Task: estimate the ML-r²SCAN, from the Fermi surface result for TaC (P-62m).
Answer: mean plasma frequency 4.82 eV

Q: What does ML-DFT (r2SCAN) give for Sr5Mg4In (P4/mmm)?
A: The plasma frequency is 4.11 eV.

Q: What does ML-DFT (r2SCAN) give for Sm2DyCr6Si6C3 (P4/mmm)?
A: The plasma frequency is 1.83 eV.

Q: What does ML-DFT (r2SCAN) give for ordered BaNi2Sb0.5As1.5 (P-4m2)?
A: The plasma frequency is 3.70 eV.

Q: What does ML-DFT (r2SCAN) give for Sr3Pd2Ag4 (C2/m)?
A: The plasma frequency is 4.29 eV.

Q: What does ML-DFT (r2SCAN) give for La2Mg4Ag15SnP3 (R3m)?
A: The plasma frequency is 2.74 eV.

Q: What does ML-DFT (r2SCAN) give for Sr4BiC2Se (P-62m)?
A: The plasma frequency is 2.21 eV.

Task: estimate the ML-DFT (r2SCAN) result for Y4Zn4SbTe5 (P2/c).
Answer: plasma frequency 2.83 eV

Q: What does ML-DFT (r2SCAN) give for Ba2RhAu3As4 (P-4m2)?
A: The plasma frequency is 3.78 eV.

Q: What does ML-DFT (r2SCAN) give for Rh2SbTe3 (Pc)?
A: The plasma frequency is 2.69 eV.

Task: estimate the ML-DFT (r2SCAN) result for LaAuAs (Pnma).
Answer: plasma frequency 2.29 eV

Task: estimate the ML-DFT (r2SCAN) result for Ca8ZnIn2 (F222).
Answer: plasma frequency 1.87 eV

Task: estimate the ML-DFT (r2SCAN) result for Ti5B2As2Ru (P4/mmm).
Answer: plasma frequency 2.83 eV

Q: What does ML-DFT (r2SCAN) give for Y2SbGe3 (Pmm2)?
A: The plasma frequency is 4.85 eV.

Task: estimate the ML-DFT (r2SCAN) result for LaPd2CuGa2 (Cmmm).
Answer: plasma frequency 5.21 eV

Q: What does ML-r²SCAN+rVV10 give for Sr3RhSn3 (P3)?
A: The plasma frequency is 2.20 eV.

Task: estimate the ML-DFT (r2SCAN) result for CaZrTiN2 (P-62c).
Answer: plasma energy in r2SCAN 2.19 eV

Q: What does ML-DFT (r2SCAN) give for La2MgNi6Al9 (P6/mmm)?
A: The plasma energy in r2SCAN is 3.86 eV.

Task: estimate the ML-DFT (r2SCAN) result for Cu2CrTe3 (R-3).
Answer: plasma frequency 2.33 eV

Q: What does ML-DFT (r2SCAN) give for Zr2Bi24Ir2Pt7 (P-62m)?
A: The plasma frequency is 2.80 eV.

Q: What does ML-DFT (r2SCAN) give for SrIr2Si (Pmmn)?
A: The plasma frequency is 3.31 eV.

Task: estimate the ML-r²SCAN+rVV10 result for La4Ir2RuNO11 (P4/mmm).
Answer: plasma frequency 1.95 eV

Task: estimate the ML-DFT (r2SCAN) result for Ca2Ni4Zn3As (P4mm).
Answer: plasma frequency 4.09 eV

Task: estimate the ML-DFT (r2SCAN) result for Te2TlS (Cmcm).
Answer: plasma frequency 5.88 eV

Q: What does ML-DFT (r2SCAN) give for Na13Li (C2/m)?
A: The plasma frequency is 4.94 eV.

Task: estimate the ML-DFT (r2SCAN) result for Y6Cr2Zn (Immm).
Answer: plasma frequency 1.41 eV

Q: What does ML-DFT (r2SCAN) give for Mg5ZnFe3Cu6Au3 (P-4m2)?
A: The plasma frequency is 4.68 eV.

Task: estimate the ML-DFT (r2SCAN) result for Fe3Ni12Pd (P4/mmm).
Answer: plasma frequency 5.79 eV

Q: What does ML-DFT (r2SCAN) give for ScSn9Pd6Au3 (Pm)?
A: The plasma frequency is 4.52 eV.

Task: estimate the ML-DFT (r2SCAN) result for antiperovskite Y3AlC.
Answer: plasma frequency 0.70 eV

Q: What does ML-DFT (r2SCAN) give for Zr2SiAsSe2 (Pmmm)?
A: The plasma frequency is 3.95 eV.

Q: What does ML-DFT (r2SCAN) give for Ti5VC4 (C2/m)?
A: The plasma frequency is 2.39 eV.